Approximate values from a learned model for known or invented materials (not first-principles results).

| crystal | space group | system | theory | IP [eV] |
|---|---|---|---|---|
| monoclinic SrIn2PuO6(110) | #14 | - | ML-r2SCAN | 4.59 |
| orthorhombic V2Mo2S11(010) | #31 | - | ML-r2SCAN | 5.44 |
| NiTiO3 | R-3 | (01-12) surface | ML-r2SCAN | 6.06 |
| BaZn3O4 | I-42m | (105) surface | ML-r2SCAN+D4 | 4.45 |
| rhombohedral Tl3YS3(0001) | #148 | - | ML-r2SCAN+rVV10 | 4.42 |
| Fr4Na3Li2As3 | P63/mmc | (20-21) surface | ML-r2SCAN+rVV10 | 2.07 |
| orthorhombic CaGa2Se4(110) | #66 | - | ML-r2SCAN | 6.29 |
| Li4CoFeS4 | P1 | (11-1) surface | ML-r2SCAN | 4.26 |
| cubic PdS2(100) | #205 | - | ML-r2SCAN | 4.97 |
| RbAl(AsO4)F | C2/c | (100) surface | ML-r2SCAN+rVV10 | 6.43 |
| tetragonal AcZn2VN4(110) | #121 | - | ML-r2SCAN | 3.65 |
| orthorhombic YInAl2O6(120) | #26 | - | ML-r2SCAN+rVV10 | 6.39 |
| tetragonal LiBa2ScGe2(001) | #115 | - | ML-r2SCAN | 1.76 |
| monoclinic Ga2BRhO6(100) | #11 | - | ML-r2SCAN | 5.64 |
| hexagonal Mg2AlPSe2(10-10) | #186 | - | ML-r2SCAN | 5.78 |
| tetragonal CsCa2Br5(110) | #91 | - | ML-r2SCAN+rVV10 | 6.59 |
| orthorhombic Mg5Sc6O14(130) | #36 | - | ML-r2SCAN | 5.20 |
| Ca2MgCrN4 | Pmn21 | (010) surface | ML-r2SCAN | 3.00 |
| NaK2InF6 | Fm-3m | (100) surface | ML-r2SCAN | 7.25 |
| orthorhombic Rb2SnO3(110) | #36 | - | ML-r2SCAN+rVV10 | 3.58 |
| orthorhombic Ba3(SO4)F4(021) | #51 | - | ML-r2SCAN | 5.81 |
| trigonal Ba2Sr2BeO5(10-10) | #164 | - | ML-r2SCAN | 3.14 |
| monoclinic CuGaTe2(11-1) | #5 | - | ML-r2SCAN+rVV10 | 4.90 |
| monoclinic K4CsVWO4F8(100) | #11 | - | ML-r2SCAN+rVV10 | 5.57 |
| triclinic In7GeV8O28(112) | #1 | - | ML-r2SCAN+U | 5.35 |
| trigonal AcBeGeH(0001) | #156 | - | ML-r2SCAN | 2.87 |
| monoclinic MgNi2O4(111) | #10 | - | ML-r2SCAN+rVV10 | 5.56 |
| tetragonal Zn4TeSeS2(102) | #121 | - | ML-r2SCAN+rVV10 | 5.92 |
| CuGa15Si16O48 | P31m | (0001) surface | ML-r2SCAN | 4.71 |
| NaGaSe2 | I-4 | (110) surface | ML-r2SCAN+rVV10 | 5.68 |
| monoclinic YCuP2S6(10-1) | #4 | - | ML-r2SCAN | 6.05 |
| orthorhombic BeInGeN3(101) | #21 | - | ML-r2SCAN | 5.58 |